crystal	space group	theory	result
MgP₂V₃O₈	Cm, #8	ML-r2SCAN+U	heat of formation -2.50 eV/atom
BaNa2TiAl4O10	P23	ML-DD-r2SCANH with spin-orbit coupling	predicted energy gap 7.80 eV
Na₅AuSb₂	R3̄m, #166	ML-r2SCAN+rVV10	effective mass of a hole (m*_h) 0.58 mₑ
Sc9Ti3Cu3Sb	R-3	ML-r2SCAN, quasi-harmonic to first order	α_V/3 at 300 K (r2SCAN) 11.1 10⁻⁶/K